compound & space group & functional & surface energy σ [J/m²] \\
\hline
tetragonal LiZr$_{3}$N$_{4}$ (100) surface & No. 139 & ML-r2SCAN meta-GGA & 1.40 \\